Estimated by a model fitted to DFT

* tetragonal FePt(001) grown on orthorhombic LaInO₃(110): ML-predicted r2SCAN+rVV10 (remark: this method failed a lab check: work of separation) work of separation 2 J/m^2
* Fm-3m Rb2TeCl6(111) on P-3m1 Mg3Nb6O11(0001): ML-predicted r2SCAN+rVV10 work of separation 1.1 J/m^2
* cubic BP(110) grown on orthorhombic ZrGeTe₄(010): ML-predicted r2SCAN+rVV10 work of separation 0.3 J/m^2
* hexagonal AlB₂(101̄2) grown on cubic ScSe(100): ML-predicted r2SCAN+rVV10 work of separation 1.9 J/m^2
* cubic K₂PtCl₆(100) grown on SiO₂(100) (I4̄2d): ML-predicted r2SCAN+rVV10 work of separation 0.6 J/m^2
* orthorhombic HfSi(110) grown on rhombohedral Al₂O₃(112̄3): ML-predicted r2SCAN+rVV10 (remark: this method failed a lab check: work of separation) work of separation 1.6 J/m^2
* hexagonal AlN(101̄0) grown on rhombohedral KNdTe₂(101̄4): ML-predicted r2SCAN+rVV10 work of separation 1.2 J/m^2
* hexagonal Mn₅Ge₃(101̄0) grown on cubic Th₃P₄(110): ML-predicted r2SCAN+rVV10 (remark: this method failed a lab check: work of separation) work of separation 1.9 J/m^2
* Im-3m Li(100) on F-43m GaN(110): ML-predicted r2SCAN+rVV10 (remark: this method failed a lab check: work of separation) work of separation 2 J/m^2
* MAX-phase Zr₂InN(0001) grown on hexagonal Ru(101̄0): ML-predicted r2SCAN+rVV10 work of separation 5.3 J/m^2
* tetragonal Mo₂B(101) grown on tetragonal LaOF(101): ML-predicted r2SCAN+rVV10 (remark: this method failed a lab check: work of separation) work of separation 1.5 J/m^2
* cubic TiRu(100) grown on rhombohedral RbLaSe₂(101̄4): ML-predicted r2SCAN+rVV10 (remark: this method failed a lab check: work of separation) work of separation 1.6 J/m^2